# A fitted model's guesses (not first-principles results)

Bi2O3 [Ia-3], Se on O's site by ML-HSE06 (remark: further charges may be stable) => (+1/0) donor level below the conduction band 2.01 eV
hexagonal CuTe (copper monotelluride) [P6_3mc, hexagonal], Te self-interstitial (Te_i) by ML-HSE06 (remark: further charges may be stable) => (+1/0) donor level below the conduction band 1.04 eV
Sn3N4 [Fd-3m], Nb on Sn's site by ML-DD-RSH-CAM (remark: further charges may be stable) => (+1/0) donor level below the conduction band 0.00 eV
B6As [R-3m], Se on As's site by ML-HSE06 (remark: further charges may be stable) => (+1/0) donor level below the conduction band 0.87 eV